Surrogate-model predictions

Q: What does ML-predicted HSE06 give for the nearest-neighbour pair of substitutional Li on the Y site and a vacancy left by a missing O atom in cubic Y2O3 (remark: shallow levels aren't counted)?
A: The +2/+1 charge-state transition energy above the VBM is 0.81 eV.

Q: What does ML-predicted HSE06 give for substitutional Fe on the Zr sublattice beside Ca in place of one Si atom in zircon-type ZrSiO4 (remark: shallow levels aren't counted)?
A: The transition level for -2/-3 relative to the VBM is 2.68 eV.

Q: What does ML-HSE06 give for Zr on the B site paired with a Fe_i interstitial in h-BN (remark: shallow levels aren't counted)?
A: The energy of the +3/+2 transition above the valence band top is 0.23 eV.

Task: estimate the ML-predicted HSE06 result for a single Cl atom replacing C in the first coordination shell of the S-on-C substitution in diamond (remark: shallow levels aren't counted).
Answer: thermodynamic +1/0 level above the valence band 2.57 eV

Q: What does surrogate HSE06 give for a nearest-neighbor pair of B on the Si site and As at a Si site in alpha-quartz SiO2 (remark: shallow levels aren't counted)?
A: The transition level above valence band (0/-2) is 5.4 eV.

Task: estimate the ML-predicted HSE06 result for a nearest-neighbor pair of an O_i interstitial and a Re atom occupying a Ge site in germanium (remark: shallow levels aren't counted).
Answer: location of ε(+1/0) above the valence band edge 0.72 eV

Q: What does surrogate HSE06 give for an interstitial F atom in the first coordination shell of substitutional Br on the Si site in c-Si (remark: shallow levels aren't counted)?
A: The +2/+1 charge-state transition energy above the VBM is 0.85 eV.

Q: What does ML-HSE06 give for the Ga_Ca-Be_i complex in fluorite CaF2 (remark: shallow levels aren't counted)?
A: The energy of the -1/-3 transition above the valence band top is 9.13 eV.

Q: What does estimated HSE06 give for the nearest-neighbour configuration of Te occupying one O site and the Ca_Ga substitutional defect in InGaZnO4 (P2/m) (an ordered alloy) (remark: shallow levels aren't counted)?
A: The energy of the +1/0 transition above the valence band top is 1.68 eV.

Q: What does ML-estimated HSE06 give for a single Al atom replacing La next to W occupying one La site in hexagonal La2O3 (P-3m1) (remark: shallow levels aren't counted)?
A: The transition level for 0/-1 relative to the VBM is 4.48 eV.

Q: What does estimated HSE06 give for Be on Si's site next to C on Si's site in β-Si3N4 (P63/m) (remark: shallow levels aren't counted)?
A: The thermodynamic charge transition level (+1/0) from the valence band is 0.35 eV.

Task: estimate the surrogate HSE06 result for the nearest-neighbour pair of W at a site normally held by Hf and As substituting for O in monoclinic HfO2 (remark: shallow levels aren't counted).
Answer: transition level for +5/+3 relative to the VBM 1.6 eV

Q: What does ML-estimated HSE06 give for the nearest-neighbour pair of interstitial C and interstitial Fe in sphalerite-type CdTe (remark: shallow levels aren't counted)?
A: The thermodynamic charge transition level (+1/0) from the valence band is 0.97 eV.

Q: What does estimated HSE06 give for a single Sn atom replacing Si with a single B atom replacing C as its nearest neighbour in 4H-SiC (remark: shallow levels aren't counted)?
A: The ε(+1/0) referenced to the valence band edge is 0.27 eV.

Task: estimate the ML-estimated HSE06 result for substitutional Ta on the Hf site and a single Ba atom replacing Hf side by side in Hf0.5Zr0.5O2 in hafnia's polar orthorhombic form, with Hf and Zr in alternate (001) planes (remark: shallow levels aren't counted).
Answer: ε(-3/-4) referenced to the valence band edge 5.34 eV

Q: What does estimated HSE06 give for Be on In's site next to Ni on In's site in bixbyite In2O3 (Ia-3) (remark: shallow levels aren't counted)?
A: The thermodynamic charge transition level (+2/+1) from the valence band is 0.56 eV.